Estimates for ideal, clean interfaces

We ran surrogate r2SCAN+rVV10 on hexagonal La(0001)/NbAs(101) and found that its work of separation W_sep is 3 J m⁻². When NbAu2(10-10)/BaCu2S2(001) is calculated with surrogate r2SCAN+rVV10 (remark: this method failed a lab check: work of separation), the work of separation W_sep is 3.5 J m⁻². We ran surrogate r2SCAN+rVV10 on PtTe(0001)/Ba3P4(010) (remark: this method failed a lab check: work of separation) and found that its work of separation W_sep is 0.6 J m⁻². When NiSi2(110)/Cr2O3(01-12) is calculated with surrogate r2SCAN+rVV10 (remark: this method failed a lab check: work of separation), the work of separation W_sep is 1.4 J m⁻². We ran surrogate r2SCAN+rVV10 on P63/mmc CuScO2(11-20) on I-42d ZnGeAs2(100) and found that its work of separation W_sep is 0.8 J m⁻². We ran surrogate r2SCAN+rVV10 on body-centered cubic W(110)/CuBSe2(101) (remark: this method failed a lab check: work of separation) and found that its work of separation W_sep is 2.6 J m⁻². When CdUO4(010)/MgAl2Se4(0001) is calculated with surrogate r2SCAN+rVV10, the work of separation W_sep is 0.3 J m⁻². When P-6m2 NbN(10-11) on Fm-3m LiBr(100) is calculated with surrogate r2SCAN+rVV10 (remark: this method failed a lab check: work of separation), the work of separation W_sep is 1.1 J m⁻².